Surrogate-model predictions

Compound	Case	Theory	Remark	(+3/+2) level relative to the valence band maximum [eV]
monoclinic HfO2	v_Hf–Cr_i complex	estimated HSE06	shallow levels aren't counted	0.41